Machine-learning estimates, not calculations

At the surrogate HSE06 level, Be on Ga's site next to Zr on Zn's site in InGaZnO4 (P2/m) (an ordered alloy) shows an association energy (> 0 is attractive) for Be_Ga (q = -1) + Zr_Zn (q = +2) ⇌ (Be_Ga–Zr_Zn) (q = +1) of 0.89 eV.
At the ML-predicted HSE06 level, O on F's site next to a vacancy of F in CaF2 (Fm-3m) shows an association energy (> 0 is attractive) for neutral pair from neutral constituents of 4.5 eV.
At the ML-estimated HSE06 level, a nearest-neighbor Lu_Al–V_O pair in theta-Al2O3 shows an association energy (> 0 is attractive) for Lu_Al (q = 0) + V_O (q = +2) ⇌ (Lu_Al–V_O) (q = +2) of 0.62 eV.
At the ML-HSE06 level, a nearest-neighbor Cl_N–Ga_i pair in GaN shows an association energy (> 0 is attractive) for Cl_N (q = 0) + Ga_i (q = +1) ⇌ (Cl_N–Ga_i) (q = +1) of 0.62 eV.
At the ML-estimated HSE06 level, a nearest-neighbor S_O–N_i pair in monoclinic HfZrO4 (Pc) (an ordered alloy) shows an association energy (> 0 is attractive) for S_O (q = -1) + N_i (q = -1) ⇌ (S_O–N_i) (q = -2) of 0.34 eV.
At the ML-predicted HSE06 level, Zr on Zn's site next to interstitial H in wurtzite ZnO (P63mc) shows an association energy (> 0 is attractive) for Zr_Zn (q = +2) + H_i (q = +1) ⇌ (Zr_Zn–H_i) (q = +3) of -0.9 eV.
According to ML-predicted HSE06, a nearest-neighbor Lu_Hf–Na_Hf pair in monoclinic HfO2 has an association energy (> 0 is attractive) for Lu_Hf (q = -1) + Na_Hf (q = -1) ⇌ (Lu_Hf–Na_Hf) (q = -2) of 0.16 eV.
According to ML-estimated HSE06, a nearest-neighbor P_O–K_i pair in alpha-quartz SiO2 has an association energy (> 0 is attractive) for P_O (q = 0) + K_i (q = +1) ⇌ (P_O–K_i) (q = +1) of 0.4 eV.
According to ML-predicted HSE06, a nearest-neighbor Mn_Ge–F_i pair in zinc-blende SiGe (F-43m) (an ordered alloy) has an association energy (> 0 is attractive) for Mn_Ge (q = 0) + F_i (q = -1) ⇌ (Mn_Ge–F_i) (q = -1) of 0.52 eV.
At the ML-estimated HSE06 level, In on Ga's site next to Si on As's site in zinc-blende GaAs (F-43m) shows an association energy (> 0 is attractive) for neutral pair from neutral constituents of -0.04 eV.
According to ML-HSE06, a nearest-neighbor Al_In–O_P pair in InP has an association energy (> 0 is attractive) for Al_In (q = 0) + O_P (q = 0) + e⁻ ⇌ (Al_In–O_P) (q = -1) of 0.25 eV.
At the surrogate HSE06 level, a nearest-neighbor Li_Mo–Ta_Mo pair in molybdenite (MoS2) (P63/mmc) shows an association energy (> 0 is attractive) for Li_Mo (q = 0) + Ta_Mo (q = -1) ⇌ (Li_Mo–Ta_Mo) (q = -1) of 0.25 eV.
At the estimated HSE06 level, a nearest-neighbor S_O–Ti_In pair in c-In2O3 shows an association energy (> 0 is attractive) for Fermi energy at mid-gap of -0.32 eV.
According to ML-estimated HSE06, a nearest-neighbor Cl_C–N_i pair in 4H-SiC (P63mc) has an association energy (> 0 is attractive) for Fermi energy at the conduction band edge of 1.05 eV.
According to ML-predicted HSE06, a nearest-neighbor Lu_Ga–S_O pair in beta-Ga2O3 has an association energy (> 0 is attractive) for Fermi energy at mid-gap of -0.38 eV.
At the surrogate HSE06 level, a nearest-neighbor Li_i–Na_i pair in hexagonal BN shows an association energy (> 0 is attractive) for neutral pair from neutral constituents of 2.55 eV.
At the ML-estimated HSE06 level, Sr on Zr's site next to Y on Zr's site in ZrSiO4 (I41/amd) shows an association energy (> 0 is attractive) for neutral pair from neutral constituents of 0.42 eV.
At the surrogate HSE06 level, a nearest-neighbor N_O–F_i pair in argutite (GeO2) shows an association energy (> 0 is attractive) for neutral pair from neutral constituents of 0.62 eV.
According to ML-predicted HSE06, a nearest-neighbor C_Si–V_Hf pair in tetragonal HfSiO4 (I41/amd) has an association energy (> 0 is attractive) for neutral pair from neutral constituents of 1.28 eV.
According to ML-HSE06, a nearest-neighbor V_Al–Cr_i pair in AlN has an association energy (> 0 is attractive) for Fermi energy at mid-gap of 4.64 eV.
According to estimated HSE06, a nearest-neighbor Ba_Zr–La_Zr pair in monoclinic ZrO2 has an association energy (> 0 is attractive) for Fermi energy at the conduction band edge of -0.09 eV.
At the ML-HSE06 level, a nearest-neighbor Si_La–Ta_La pair in rhombohedral LaAlO3 shows an association energy (> 0 is attractive) for Fermi energy at the conduction band edge of 0.67 eV.
At the ML-HSE06 level, a nearest-neighbor C_i–Li_i pair in Si shows an association energy (> 0 is attractive) for C_i (q = -1) + Li_i (q = +1) ⇌ (C_i–Li_i) (q = 0) of 1.21 eV.
At the ML-predicted HSE06 level, a nearest-neighbor Ti_W–H_i pair in 2H-WS2 shows an association energy (> 0 is attractive) for Ti_W (q = -2) + H_i (q = +1) ⇌ (Ti_W–H_i) (q = -1) of 1.44 eV.